monoclinic NiP2 (space group C2/c), Ni self-interstitial, at the allowed chemical potentials that minimize its formation energy; ML-r2SCAN+rVV10 with HSE06 band edges (remark: further charges may be stable); defect formation energy at mid-gap: 1.5 eV
interface between a-Sr2Sc2O5 and Ge; ML-r2SCAN with hybrid band edges (remark: a learned potential made the glass; this method failed a lab check); conduction band discontinuity ΔEc (positive if higher in Sr2Sc2O5): 2.5 eV
hexagonal SrRuGe3 (space group P63/mmc); ML-DFT-r2SCAN; estimated VBM–CBM gap: 0.0 eV
rhombohedral Ba3SrAu4S6 (space group R-3m), (01-12)-oriented surface; ML-DFT-r2SCAN; IP: 4.8 eV
monoclinic VLaO4·H2O (space group C2/c), (011)-oriented surface; ML-r2SCAN+U; surface formation energy: 0.6 J/m²
hexagonal LaIr3Sn2 (space group P6/mmm); ML-DFT-r2SCAN; room-temperature resistivity: 23 μΩ cm
Pt2SnS6 (space group C2/m), Sb on Sn's site, in the growth that favours it most; ML-r2SCAN+rVV10 with HSE06 band edges (remark: further charges may be stable); defect formation energy at mid-gap: 0.1 eV
monoclinic VSbS4 (space group C2/m); ML-r2SCAN+rVV10; estimated VBM–CBM gap: 0.2 eV
BaRhSn (space group P4/nmm); ML-DFT-r2SCAN; estimated VBM–CBM gap: 0.0 eV
interface between a-Y0.9Hf0.1O1.55 and InAs; ML-r2SCAN with hybrid band edges (remark: a learned potential made the glass; this method failed a lab check); conduction band discontinuity ΔEc (positive if higher in Y0.9Hf0.1O1.55): 3.2 eV
triclinic Sb2Hg3Ga2S2Cl6 (space group P-1), (10-1)-oriented surface; ML-DFT-r2SCAN; surface formation energy: 0.1 J/m²
monolayer phosphorene on PdBi2; ML-r2SCAN+rVV10; energy per unit area to separate the interface into unrelaxed slabs: 0.4 J/m²
triclinic SrMn2Nb3Zn3Cl18F6 (space group P-1); ML-r2SCAN+U (remark: without LO-TO splitting); maximum zone-center phonon frequency (no LO-TO splitting): 523 cm-1
rhombohedral Al2O3(01-12)/α-CaF2(110) stack, lattice match 2; ML-r2SCAN+rVV10 with HSE06 band edges; valence band discontinuity ΔEv (positive if higher in Al2O3): 2.5 eV
monoclinic In5CBiAs3 (space group Cm), (010)-oriented surface; ML-DFT-r2SCAN; surface formation energy: 0.5 J/m²
interface between a-Sc0.6Zr0.4O1.7 and InGaP2; ML-r2SCAN with hybrid band edges (remark: a learned potential made the glass; this method failed a lab check); conduction band discontinuity ΔEc (positive if higher in Sc0.6Zr0.4O1.7): 1.7 eV